Values estimated by a neural network for possibly hypothetical materials (not simulated directly).

With ML-r2SCAN+rVV10, we obtain for amorphous Ge33Ag13Ga16Se38 (remark: a learned potential made the glass) a density ρ of 5.55 g/cm3.

Calculations on the β-Al0.25In0.25Ga1.5O3–β-(Al0.375Ga0.625)2O3 heterointerface on a (001) β-Al0.5Ga1.5O3 substrate with an ML model of a dielectric-dependent hybrid + spin-orbit coupling (remark: this method failed a lab check) yield a band offset VBM(β-Al0.25In0.25Ga1.5O3) − VBM(β-Al0.75Ga1.25O3) of 0.10 eV.

With ML-r2SCAN, we obtain for Hf5Zr5Te4H12S4 (I4/mmm, #139) a bulk elastic modulus of 68 GPa.

Calculations on Pnma Sr2Sn(001) on P4/nmm LiOH(001) with ML-r2SCAN+rVV10 with HSE06 band edges yield a band offset VBM(Sr2Sn) − VBM(LiOH) of 5.33 eV.

Calculations on Rh as a dilute alloying solute in Hf (hafnium metal) (P63/mmc, #194) with ML-r2SCAN yield a solution energy relative to the elemental solute of -0.20 eV.

Calculations on Pt35GeS36 (Pmm2, #25) with ML-HSE06 yield a predicted energy band gap of 0.98 eV.

With ML-r2SCAN+rVV10, we obtain for Bi2Ga2S5 (P-3m1) a modulus of rigidity (G) of 19.2 GPa.

With ML-r2SCAN+rVV10, we obtain for C18H14N2O6 (C2, #5) a formation energy of -0.23 eV per atom.

Calculations on Rb3Mg2HF6 (I4/mmm, #139) with ML-HSE06 yield a predicted energy band gap of 6.50 eV.

With ML-r2SCAN+rVV10, we obtain for Ag2GeTe2S (Cmc21, #36) an electron band mass of 0.117 m₀.

With ML-r2SCAN with HSE06 band edges, we obtain for O-site N in BiVO4 (bismuth vanadium tetraoxide) (Pbcn, #60) (remark: further charges may be stable) a charge-state transition level (0/+) referenced to the VBM of 1.12 eV.

Calculations on a Ti2CCl2 contact to monolayer SnSe2 with ML-r2SCAN+rVV10 yield a work of separation without relaxation of 0.23 J m-2.

Calculations on amorphous Zn35Ge24Sn22Ti19 oxide with ML-r2SCAN+rVV10 (remark: a learned potential made the glass) yield a formation energy per atom (E_form) of -2.01 eV per atom.

Calculations on the InGaAs (In fraction 0.3125)–AlAs heterointerface on a (001) InAs0.9375P0.0625 substrate with ML-HSE06 + spin-orbit coupling (remark: this method failed a lab check) yield a band offset VBM(In0.3125Ga0.6875As) − VBM(AlAs) of 0.43 eV.

Calculations on Ca-site Dy in Ca2Sn (dicalcium stannide) (Pnma, #62) with ML-HSE06 (remark: further charges may be stable; 4f levels left out) yield a charge-state transition level (0/+) referenced to the VBM of 0.41 eV.

With ML-HSE06 + spin-orbit coupling, we obtain for Al0.8125Ga0.1875Sb/In0.1875Ga0.8125Sb on InP(110) (remark: this method failed a lab check) a band offset CBM(In0.1875Ga0.8125Sb) − CBM(Al0.8125Ga0.1875Sb) of -0.12 eV.